Estimates for ideal, clean interfaces

With ML-r2SCAN+rVV10, we obtain for tetragonal MnO2 (110) covered by tetragonal InGaSb2 (112) [zincblende (110)] a work of separation of 1.49 J m⁻².

Calculations on orthorhombic Zr2Se (010) covered by hcp Lu (0001) with ML-r2SCAN+rVV10 yield a work of separation of 2.84 J m⁻².